Estimated by a model fitted to DFT

Formula & Symmetry & Case & Method & Migration barrier [eV] \\
\hline
rhombohedral lithium metatantalate & R3c & migration of the As_O–V_O pair, singly negative & estimated r²SCAN & 3.58 \\